Estimates from a network trained on simulations

With ML-r²SCAN, we obtain for orthorhombic InGa₄Sb₅ [Imm2, No. 44] (temperature: 300) an isotropic average of the lattice thermal conductivity tensor at room temperature without isotopic disorder (phonon Boltzmann equation, r2SCAN meta-GGA) of 17 W m⁻¹ K⁻¹.
With ML-r²SCAN, we obtain for La and Ge on each other's sites in La2Ni3Ge [R-3m] (charge: 0) a formation energy of a close antisite pair of 1.9 eV.